Estimates from a network trained on simulations for materials that may not exist:

Crystal & Symmetry & Case & Method & Remark & Result \\
\hline
SiVF$_6$ & P-1, No. 2 & - & ML-r2SCAN+U and HSE06 & - & static dielectric constant κ 4.2 \\
amorphous C53H33Zn9O5 at 2.711 g/cm³ & - & - & ML-r2SCAN+rVV10 & a learned potential made the glass & Young modulus 354 GPa \\
Cr$_6$Sb$_2$C & Fm-3m, No. 225 & - & ML-r2SCAN, quasi-harmonic to first order & - & direction-averaged linear expansion coefficient α$_L$(300 K) computed with the r2SCAN functional 14 ppm/K \\
Zn$_2$SnSe$_4$ (zinc tin selenide) & I-4, No. 82 & Sb$_{Se}$ & ML-r2SCAN+rVV10 with HSE06 band edges & further charges may be stable & (0/-) CTL above the VBM 1.2 eV \\
FePS4 & P-1 & - & ML-HSE06 & - & predicted band gap 2.3 eV \\
Ni$_{12}$Si$_3$Sb(100) surface & Im-3m, No. 229 & - & ML-r2SCAN & - & work function Φ 4.6 eV \\
hexagonal PbI$_2$ (0001) [4H polytype]/orthorhombic CaB$_2$O$_4$ (101) interface & - & - & ML-r2SCAN+rVV10 & this method failed a lab check & work of separation 0.2 J/m2 \\
amorphous La50Ba22Ti17Zr11 oxide & - & - & ML-r2SCAN & a learned potential made the glass & static dielectric constant 21 \\
Al3 Bi1 Te6 & Im-3m, no. 229 & - & ML-r2SCAN+rVV10 & - & predicted band gap 1.2 eV \\
Na2Zr3Te6 & C2/m & - & ML-r2SCAN+rVV10 & - & shear modulus of elasticity 23 GPa \\
V$_6$Mn$_3$Nb intermetallic & P2$_1$/m, No. 11 & - & ML-r2SCAN & - & shear modulus of elasticity 67 GPa \\
ScSn2 on Si(110), with segregated Au & - & - & ML-r2SCAN & - & areal energy density of the interface 0.4 J/m2 \\
LaScIn$_3$Bi$_3$ intermetallic & Cmmm, No. 65 & - & ML-r2SCAN+rVV10 & - & bare plasma frequency ω$_{pl}$ 4.7 eV \\
ScPdBi intermetallic & F-43m, No. 216 & calculated at 300 K & ML-r2SCAN & - & isotopically pure lattice thermal conductivity 9 W/(m K) \\
Al$_{0.1875}$Ga$_{0.8125}$N–In$_{0.25}$Al$_{0.3125}$Ga$_{0.4375}$N heterointerface, strained to ZnO (0001) & - & - & ML-HSE06 + SOC & this method failed a lab check & VBO (first layer − the second layer) -0.1 eV \\
SrO2 & P1 & - & ML-r2SCAN+rVV10 & - & K$_0$ 75 GPa \\